# Learned estimates of DFT results for real and hypothetical materials (not calculations)

With ML-r²SCAN, we obtain for Zr6CuPd2PtS3 [I4122] a σ_abs/V for a small spherical nanoparticle in water at λ = 400–700 nm of 17.2 μm²/μm³. With ML-r²SCAN, we obtain for the Co-Ga-Al compound Co3Ga2Al [P-3m1] a σ_abs/V for a small spherical nanoparticle in water at λ = 400–700 nm of 18.4 μm²/μm³. Calculations on scandium niobium nickel silicide (Sc3Nb3Ni2Si) [P-62m] with ML-r²SCAN yield a σ_abs/V for a small spherical nanoparticle in water at λ = 400–700 nm of 13.3 μm²/μm³. With ML-r²SCAN, we obtain for the Ti-Mn compound Ti5Mn3 [P63/mcm] a σ_abs/V for a small spherical nanoparticle in water at λ = 400–700 nm of 12.1 μm²/μm³. With ML-r²SCAN, we obtain for the Hf-Al-Mn compound HfAlMn4 [R3m] a σ_abs/V for a small spherical nanoparticle in water at λ = 400–700 nm of 13.5 μm²/μm³. Calculations on cobalt indium iridium oxide (Co2InIrO8) [R-3m] with ML-r²SCAN yield a σ_abs/V for a small spherical nanoparticle in water at λ = 400–700 nm of 16.0 μm²/μm³. Calculations on the Ca-Y-Rh-In compound CaYRh4In2 [Pmm2] with ML-r²SCAN yield a σ_abs/V for a small spherical nanoparticle in water at λ = 400–700 nm of 19.8 μm²/μm³. With ML-r²SCAN, we obtain for Co5TaRh4 [P4/mmm] a σ_abs/V for a small spherical nanoparticle in water at λ = 400–700 nm of 10.2 μm²/μm³. Calculations on HfTiPd4In2 [P-6m2] with ML-r²SCAN yield a σ_abs/V for a small spherical nanoparticle in water at λ = 400–700 nm of 13.1 μm²/μm³. Calculations on Br8Sb [I4/mmm] with ML-r²SCAN yield a σ_abs/V for a small spherical nanoparticle in water at λ = 400–700 nm of 8.97 μm²/μm³. Calculations on strontium nickel tin germanide (SrNi2SnGe) [I4mm] with ML-r²SCAN yield a σ_abs/V for a small spherical nanoparticle in water at λ = 400–700 nm of 22.6 μm²/μm³. With ML-r²SCAN, we obtain for SrCu3Mo [I4mm] a σ_abs/V for a small spherical nanoparticle in water at λ = 400–700 nm of 16.6 μm²/μm³. Calculations on palladium zinc antimonide (Pd5ZnSb) [P4/mmm] with ML-r²SCAN yield a σ_abs/V for a small spherical nanoparticle in water at λ = 400–700 nm of 16.9 μm²/μm³. With ML-r²SCAN, we obtain for the Ir-In-Ga compound Ir5In2Ga2 [P-1] a σ_abs/V for a small spherical nanoparticle in water at λ = 400–700 nm of 15.7 μm²/μm³. Calculations on aluminum lanthanum selenide (AlLaSe) [R-3m] with ML-r2SCAN+rVV10 yield a σ_abs/V for a small spherical nanoparticle in water at λ = 400–700 nm of 20.1 μm²/μm³. Calculations on Y4AuSeS2 [P-6m2] with ML-r2SCAN+rVV10 yield a σ_abs/V for a small spherical nanoparticle in water at λ = 400–700 nm of 29.6 μm²/μm³.